Predictions of a model fitted to DFT for real and hypothetical materials

[ML-DFT (r2SCAN)] Y8GeSe3S3 in R-3m: G-modulus = 46 GPa
[ML-DFT (r2SCAN)] solid solution of rhenium in tungsten at a temperature of 750 K: free energy of grain boundary segregation = -0.5 eV
[ML-DFT (r2SCAN)] Al2InGa4Co3Ir2 in P4/mmm: formation energy per atom = -0.4 eV per atom
[ML-DFT (r2SCAN)] NiMg9 in P4/mmm: bulk resistivity at room temperature = 7 uOhm cm
[ML-r2SCAN+rVV10] interface between Ni(111) and wurtzite-structured ZnO(11−20) (remark: this method failed a lab check): interfacial cleavage energy = 1.7 J/m2
[ML-DFT (r2SCAN)] CaSc7H2GeSi6As3 in Cm, neutral Sc vacancy, Sc-rich: energy of formation = 3.8 eV
[ML-r2SCAN+rVV10] bilayer AsCl3 (remark: this method failed a lab check): reversible work of separation per unit interface area = 0.17 J/m2
[ML-DFT (r2SCAN)] Ni2Rh4Al2Si in I4/mmm, neutral Al vacancy, Al-rich: energy of formation = 3.8 eV